compound & symmetry & system & method & remark & result \\
\hline
ULa$_6$O$_{12}$ & R$\bar{3}$ & La$_\text{i}$ defect, under the most favorable growth conditions for the defect & ML-r2SCAN with HSE06 band edges & further charges may be stable & formation energy (E$_F$ = E$_g$/2) 1.09 eV \\
copper cadmium tin sulfide & I$\bar{4}$2m & V$_\text{S}$ defect, under the most favorable growth conditions for the defect & ML-r2SCAN+rVV10 with HSE06 band edges & further charges may be stable & formation energy (E$_F$ = E$_g$/2) 1.08 eV \\
Ho3VO6 & R-3 & V on Ho's site, in the growth that favours it most & ML-r2SCAN with HSE06 band edges & further charges may be stable & formation energy (E$_F$ = E$_g$/2) 1.17 eV \\
Ga$_2$AgLiO$_4$ & P$\bar{3}$m1 & Mg$_\text{Ga}$ defect & an ML model of the study of a defect (r2SCAN, against HSE06's band edges, with one trapped carrier's self-interaction removed) & further charges may be stable & defect formation energy (DFE) with E$_F$ at the center of the band gap, under defect-favoring growth conditions 0.12 eV \\
CdCuAgSiS$_4$ & I$\bar{4}$ & Pt$_\text{Cu}$ defect, under the most favorable growth conditions for the defect & ML-r2SCAN with HSE06 band edges & further charges may be stable & formation energy (E$_F$ = E$_g$/2) 2.14 eV \\
AlHg$_2$AgS$_4$ & I$\bar{4}$2m & Si$_\text{Al}$ defect, under the most favorable growth conditions for the defect & ML-r2SCAN+rVV10 with HSE06 band edges & further charges may be stable & formation energy (E$_F$ = E$_g$/2) -0.28 eV \\
ordered Mg$_{0.5}$Cd$_{0.5}$O & Cm & Zn$_\text{Cd}$ defect, under the most favorable growth conditions for the defect & ML-r2SCAN with HSE06 band edges & further charges may be stable & formation energy (E$_F$ = E$_g$/2) -0.08 eV \\
BeTe & F-43m & Sb on Te's site & an ML model of the study of a defect (r2SCAN, against HSE06's band edges) & further charges may be stable & defect formation energy (DFE) with E$_F$ at the center of the band gap, under defect-favoring growth conditions 0.41 eV \\
Sr3Ga3SbSi2O14 & P321 & interstitial N & an ML model of the study of a defect (r2SCAN, against HSE06's band edges) & further charges may be stable & defect formation energy (DFE) with E$_F$ at the center of the band gap, under defect-favoring growth conditions 4.92 eV \\
Al$_2$BeTe$_4$ & I$\bar{4}$ & H$_\text{i}$ defect & an ML model of the study of a defect (r2SCAN, against HSE06's band edges) & further charges may be stable & defect formation energy (DFE) with E$_F$ at the center of the band gap, under defect-favoring growth conditions 1.70 eV \\
Zn$_2$MgO$_3$ & Imm2 & Ho$_\text{Zn}$ defect, under the most favorable growth conditions for the defect & ML-r2SCAN with HSE06 band edges & further charges may be stable & formation energy (E$_F$ = E$_g$/2) 0.18 eV \\
zinc cyanamide & I$\bar{4}$2d & F$_\text{i}$ defect & an ML model of the study of a defect (r2SCAN, against HSE06's band edges, with one trapped carrier's self-interaction removed) & further charges may be stable & defect formation energy (DFE) with E$_F$ at the center of the band gap, under defect-favoring growth conditions 1.38 eV \\
HfSe$_2$O$_8$ & P$\bar{3}$m1 & V$_\text{Hf}$ defect, under the most favorable growth conditions for the defect & ML-r2SCAN with HSE06 band edges & further charges may be stable & formation energy (E$_F$ = E$_g$/2) 5.86 eV \\
GaCuLa$_2$Se$_5$ & Cmc2$_1$ & Mg$_\text{Ga}$ defect, under the most favorable growth conditions for the defect & ML-r2SCAN+rVV10 with HSE06 band edges & further charges may be stable & formation energy (E$_F$ = E$_g$/2) 0.31 eV \\
Ag$_6$SiO$_8$S & I4$_1$/amd & B$_\text{i}$ defect & an ML model of the study of a defect (r2SCAN, against HSE06's band edges, with one trapped carrier's self-interaction removed) & further charges may be stable & defect formation energy (DFE) with E$_F$ at the center of the band gap, under defect-favoring growth conditions 5.49 eV \\
CuGa2AsSe2 & I-4m2 & F on Se's site, in the growth that favours it most & ML-r2SCAN with HSE06 band edges & further charges may be stable & formation energy (E$_F$ = E$_g$/2) 1.68 eV \\
magnesium indium selenide & P$\bar{4}$2m & In$_\text{Mg}$ defect, under the most favorable growth conditions for the defect & ML-r2SCAN+rVV10 with HSE06 band edges & further charges may be stable & formation energy (E$_F$ = E$_g$/2) -0.58 eV \\
Ir$_2$GaBiS$_6$ & P2$_1$/m & V$_\text{Ga}$ defect, under the most favorable growth conditions for the defect & ML-r2SCAN with HSE06 band edges & further charges may be stable & formation energy (E$_F$ = E$_g$/2) 1.19 eV \\
CuAgPS$_4$ & P2/m & H$_\text{S}$ defect, under the most favorable growth conditions for the defect & ML-r2SCAN with HSE06 band edges & further charges may be stable & formation energy (E$_F$ = E$_g$/2) 1.39 eV \\
ordered YSn$_{0.5}$Si$_{0.5}$Te$_3$ & Cmc2$_1$ & V$_\text{Y}$ defect, under the most favorable growth conditions for the defect & ML-r2SCAN+rVV10 with HSE06 band edges & further charges may be stable & formation energy (E$_F$ = E$_g$/2) 1.08 eV \\
calcium orthogermanate & I4/mmm & Ru$_\text{i}$ defect & an ML model of the study of a defect (r2SCAN, against HSE06's band edges) & further charges may be stable & defect formation energy (DFE) with E$_F$ at the center of the band gap, under defect-favoring growth conditions 5.97 eV \\
ordered Ge$_{0.75}$Si$_{0.25}$O$_2$ & P3$_2$21 & Al$_\text{i}$ defect & an ML model of the study of a defect (r2SCAN, against HSE06's band edges) & further charges may be stable & defect formation energy (DFE) with E$_F$ at the center of the band gap, under defect-favoring growth conditions 1.98 eV \\
Sn$_2$Na$_6$Se$_7$ & C2/c & Se$_\text{Sn}$ defect, under the most favorable growth conditions for the defect & ML-r2SCAN+rVV10 with HSE06 band edges & further charges may be stable & formation energy (E$_F$ = E$_g$/2) 1.23 eV \\
ordered SiTe$_{1.25}$Se$_{0.75}$ & P2$_1$/c & As$_\text{Te}$ defect & an ML model of the study of a defect (r2SCAN+rVV10, against HSE06's band edges) & further charges may be stable & defect formation energy (DFE) with E$_F$ at the center of the band gap, under defect-favoring growth conditions 0.96 eV \\
MgHgCd2S4 & I-42m & Li on Mg's site, in the growth that favours it most & ML-r2SCAN+rVV10 with HSE06 band edges & further charges may be stable & formation energy (E$_F$ = E$_g$/2) 0.37 eV \\
SnSrS$_3$ & Pnma & V$_\text{Sn}$ defect, under the most favorable growth conditions for the defect & ML-r2SCAN+rVV10 with HSE06 band edges & further charges may be stable & formation energy (E$_F$ = E$_g$/2) 1.88 eV \\
holmium thiophosphate & Ibca & S$_\text{i}$ defect, under the most favorable growth conditions for the defect & ML-r2SCAN+rVV10 with HSE06 band edges & further charges may be stable & formation energy (E$_F$ = E$_g$/2) 1.05 eV \\
magnesium orthosilicate & Fd$\bar{3}$m & Cu$_\text{Mg}$ defect, under the most favorable growth conditions for the defect & ML-r2SCAN with HSE06 band edges & further charges may be stable & formation energy (E$_F$ = E$_g$/2) 0.82 eV \\
ordered AlSb$_{0.75}$As$_{0.25}$ & P$\bar{4}$3m & Si$_\text{Al}$ defect & an ML model of the study of a defect (r2SCAN+rVV10, against HSE06's band edges, with one trapped carrier's self-interaction removed) & further charges may be stable & defect formation energy (DFE) with E$_F$ at the center of the band gap, under defect-favoring growth conditions 0.81 eV \\
AlLu$_3$O$_6$ & Cmc2$_1$ & F$_\text{O}$ defect, under the most favorable growth conditions for the defect & ML-r2SCAN with HSE06 band edges & further charges may be stable & formation energy (E$_F$ = E$_g$/2) -0.68 eV \\
NbLaMg$_2$O$_6$ & R3 & La$_\text{Mg}$ defect, under the most favorable growth conditions for the defect & ML-r2SCAN with HSE06 band edges & further charges may be stable & formation energy (E$_F$ = E$_g$/2) 0.41 eV \\
ordered GeTe$_{0.5}$Se$_{0.5}$ & Pm & N$_\text{Te}$ defect, under the most favorable growth conditions for the defect & ML-r2SCAN+rVV10 with HSE06 band edges & further charges may be stable & formation energy (E$_F$ = E$_g$/2) 1.77 eV \\